# Surrogate-model predictions (not simulated directly)

hexagonal Mg5NiPb3 (space group P63/mcm) by ML-r²SCAN → shear modulus G 15.4 GPa
monoclinic YMn3AlSb2Pd18 (space group C2) by ML-r²SCAN → shear modulus G 48.5 GPa